Learned estimates of DFT results for materials that may not exist (not calculations)

CuIn2LiS4 [#82], neutral Li monovacancy (V_Li), Li-rich / ML-r2SCAN meta-GGA / formation enthalpy 2.67 eV
Mo2O6Sr [#14], neutral O monovacancy (V_O), O-rich / ML-r2SCAN+U / formation enthalpy 4.48 eV
HfIr2Rh [#12], neutral Hf monovacancy (V_Hf), Hf-rich / ML-r2SCAN meta-GGA / formation enthalpy 5.75 eV
Ca4SnAs4 [P212121], neutral As vacancy, As-rich / ML-r2SCAN+rVV10 / formation enthalpy 2.05 eV
Rh3Al5 [I4/mmm], neutral Al vacancy, Al-rich / ML-r2SCAN meta-GGA / formation enthalpy 1.20 eV
FeInO3 [#194], neutral O monovacancy (V_O), O-rich / ML-r2SCAN meta-GGA / formation enthalpy 3.93 eV
In2N9Si7 [#225], neutral N monovacancy (V_N), N-rich / ML-r2SCAN meta-GGA / formation enthalpy 2.51 eV
Mg2Mn3O8 [#31], neutral O monovacancy (V_O), O-rich / ML-r2SCAN+U / formation enthalpy 2.87 eV
BaMg3N4Ti [#8], neutral N monovacancy (V_N), N-rich / ML-r2SCAN meta-GGA / formation enthalpy 3.94 eV
praseodymium disilicate (Pr2Si2O7) [#2], neutral Si monovacancy (V_Si), Si-rich / ML-r2SCAN meta-GGA / formation enthalpy 11.97 eV
tellurium trioxide (TeO3) [#130], neutral Te monovacancy (V_Te), Te-rich / ML-r2SCAN meta-GGA / formation enthalpy 10.06 eV
Au8Cu [#71], neutral Cu monovacancy (V_Cu), Cu-rich / ML-r2SCAN meta-GGA / formation enthalpy 0.44 eV
Ge5Hf5InY6 [#71], neutral In monovacancy (V_In), In-rich / ML-r2SCAN meta-GGA / formation enthalpy 2.72 eV
Cr6MgP4 [#187], neutral Mg monovacancy (V_Mg), Mg-rich / ML-r2SCAN meta-GGA / formation enthalpy 1.71 eV
Al2Mg [#194], neutral Mg monovacancy (V_Mg), Mg-rich / ML-r2SCAN meta-GGA / formation enthalpy 0.88 eV
GdGe2Ir [#71], neutral Ge monovacancy (V_Ge), Ge-rich / ML-r2SCAN meta-GGA / formation enthalpy 2.23 eV